Machine-learning estimates for materials that may not exist (not first-principles results):

When a (100)-oriented orthorhombic Na$_{2}$CdO$_{2}$ surface (space group Pbcn) is calculated with ML-r2SCAN, the ionization potential (IP) is 3.75 eV.
We ran ML-r2SCAN+rVV10 on 1L-BiOBr supported on NbS$_{2}$ and found that its work of separation without relaxation is 0.23 J/m2.
We ran ML-r2SCAN on the (001) surface of CsCuVO4 (space group Imma) and found that its ionization potential (IP) is 4.22 eV.
We ran ML-r2SCAN on tetragonal Th$_{2}$GeN$_{2}$ (space group I4/mmm) and found that its ħω_p is 3.72 eV.
When NbYO$_{4}$ on Si is calculated with ML-r2SCAN with hybrid band edges (remark: a learned potential made the glass; this method failed a lab check), the electron tunneling barrier is 0.66 eV.
When cubic Ba$_{2}$GaRuO$_{6}$ (space group Fm$\bar{3}$m) is calculated with ML-r2SCAN, the isotopically pure average lattice thermal conductivity at room temperature (r2SCAN, BTE) is 7.6 W/(m·K).
When tetragonal Ti$_{14}$CdTe$_{48}$Mo$_{7}$Pd$_{2}$ (space group I$\bar{4}$2m) is calculated with ML-r2SCAN+rVV10, the predicted bandgap energy is 0.00 eV.
We ran ML-r2SCAN with hybrid band edges on Ti$_{0.6}$Hf$_{0.4}$O$_{2}$ on GaAs (remark: a learned potential made the glass; this method failed a lab check) and found that its electron tunneling barrier is 0.94 eV.
When orthorhombic Pu$_{2}$PaAlCd$_{4}$O$_{16}$ (space group Fmm2) is calculated with ML-r2SCAN, the CBM effective mass is 16.5 m_0.
When fluorite-type NiSi$_{2}$ (110) on top of cubic Ba$_{2}$MgWO$_{6}$ (100) is calculated with ML-r2SCAN+rVV10 with HSE06 band edges (remark: this method failed a lab check), the n-SBH is 1.17 eV.
We ran ML-r2SCAN with HSE06's shift on amorphous As$_{11}$Ga$_{30}$S$_{6}$Se$_{53}$ (remark: a learned potential made the glass; this method failed a lab check) and found that its predicted optical band gap (Tauc) is 1.69 eV.
When the KNbO$_{3}$/Ba$_{0.5}$Pb$_{0.5}$Hf$_{0.25}$Ti$_{0.75}$O$_{3}$ heterojunction on a (001) LaGa$_{0.25}$Sc$_{0.75}$O$_{3}$ substrate is calculated with an ML model of a dielectric-dependent hybrid + spin-orbit coupling (remark: this method failed a lab check), the conduction-band offset (Ba$_{0.5}$Pb$_{0.5}$Hf$_{0.25}$Ti$_{0.75}$O$_{3}$ minus KNbO$_{3}$) is 0.39 eV.
We ran ML-r2SCAN+rVV10 on pyrochlore Ca$_{2}$Ta$_{2}$O$_{7}$ (100) on a monoclinic ScAl$_{3}$N$_{4}$ (010) [wurtzite (11-20)] substrate (remark: this method failed a lab check) and found that its interfacial work of separation is 1.72 J/m2.
We ran ML-r2SCAN on W3Zr (space group Fm-3m) and found that its predicted bandgap energy is 0.00 eV.
We ran ML-r2SCAN and r2SCAN+rVV10 on trigonal CaBr$_{2}$·6H$_{2}$O (space group P321) and found that its ε$_{inf}$ is 2.57.
When Li2Ho2Cd2GaP5 (space group Pnma) is calculated with ML-G0W0 with spin-orbit coupling (remark: 4f levels left out), the predicted bandgap energy is 1.25 eV.
When a (001)-oriented tetragonal SrTc$_{2}$Co$_{2}$Ga$_{2}$Sn$_{2}$ surface (space group P4mm) is calculated with ML-r2SCAN, the surface energy γ is 0.75 J/m2.
We ran ML-r2SCAN+rVV10 with HSE06 band edges on In on Zn's site in ZnTe (space group F-43m) (in the growth that favours it most) (remark: further charges may be stable) and found that its midgap formation energy is 0.52 eV.
When a (001)-oriented tetragonal Sr$_{4}$LuO$_{5}$ surface (space group I4) is calculated with ML-r2SCAN, the surface energy γ is 0.49 J/m2.
When the (10-1) surface of TiY9N12 (space group P2/m) is calculated with ML-r2SCAN, the surface energy γ is 1.06 J/m2.
When monoclinic Sm$_{3}$ScO$_{6}$ (space group C2/c) is calculated with ML-r2SCAN, the shear elastic modulus is 63 GPa.
When RbCrSnCl6 (space group #149) is calculated with ML-r2SCAN+U, the effective mass of holes is 13.5 m_0.
We ran ML-r2SCAN+U on trigonal CuBe$_{4}$CoO$_{6}$ (space group P$\bar{3}$m1) (remark: without LO-TO splitting) and found that its top zone-centre optical mode is 899 cm⁻¹.
We ran ML-r2SCAN on largely disordered Al$_{3}$Hf on ZrO$_{2}$, interfacial oxygen 4.5 nm⁻² (remark: a learned potential made the glass; this method failed a lab check) and found that its effective workfunction Φ$_{eff}$ is 3.56 eV.